Machine-learning estimates, not calculations

We ran surrogate r2SCAN+rVV10 on rhombohedral KYS2(10-14) covered by fcc Ni(111) (remark: this method failed a lab check: work of separation) and found that its ideal work of separation (W_sep) is 1.26 J m⁻².
We ran surrogate r2SCAN+rVV10 on cubic Ir(111) covered by D03 LaMg3(110) and found that its ideal work of separation (W_sep) is 3.87 J m⁻².
When tetragonal CuAl2(110) covered by cubic MgAu(110) is calculated with surrogate r2SCAN+rVV10, the ideal work of separation (W_sep) is 1.98 J m⁻².
When orthorhombic YSi(010) covered by hexagonal Ru2B3(10-12) is calculated with surrogate r2SCAN+rVV10, the ideal work of separation (W_sep) is 3.01 J m⁻².
We ran surrogate r2SCAN+rVV10 on δ-Ni2Si(001) covered by hexagonal Hf(10-11) and found that its ideal work of separation (W_sep) is 5.32 J m⁻².
We ran surrogate r2SCAN+rVV10 on orthorhombic LaRh(010) covered by bcc Ta(100) and found that its ideal work of separation (W_sep) is 2.5 J m⁻².
When anti-ThCr2Si2-type La2BiO2(103) covered by cubic Ir(100) is calculated with surrogate r2SCAN+rVV10, the ideal work of separation (W_sep) is 2.48 J m⁻².
When orthorhombic BaPbO3(121) covered by cubic ScSb(100) is calculated with surrogate r2SCAN+rVV10 (remark: this method failed a lab check: work of separation), the ideal work of separation (W_sep) is 2.56 J m⁻².
We ran surrogate r2SCAN+rVV10 on P63/mmc Ta2AlC(0001) on P4/mmm MnPt(001) and found that its ideal work of separation (W_sep) is 4.65 J m⁻².
We ran surrogate r2SCAN+rVV10 on hexagonal Cd(10-10) covered by cubic YH2(110) and found that its ideal work of separation (W_sep) is 1.41 J m⁻².
When tetragonal TaP(001) covered by cubic V3Sb(100) is calculated with surrogate r2SCAN+rVV10, the ideal work of separation (W_sep) is 5.38 J m⁻².
When Pnma Sb2S3(101) on Cc Cu2SnS3(010) is calculated with surrogate r2SCAN+rVV10, the ideal work of separation (W_sep) is 0.4 J m⁻².
We ran surrogate r2SCAN+rVV10 on cubic PbTiO3(100) covered by orthorhombic InS(100) and found that its ideal work of separation (W_sep) is 0.64 J m⁻².
We ran surrogate r2SCAN+rVV10 on cubic Ir(110) covered by C49 ZrSi2(021) and found that its ideal work of separation (W_sep) is 5.02 J m⁻².
We ran surrogate r2SCAN+rVV10 on monoclinic Ta2O5(100) covered by C15 YPt2(111) (remark: this method failed a lab check: work of separation) and found that its ideal work of separation (W_sep) is 2.28 J m⁻².
We ran surrogate r2SCAN+rVV10 on rhombohedral AgScO2(11-20) covered by monoclinic PrCuS2(001) and found that its ideal work of separation (W_sep) is 0.84 J m⁻².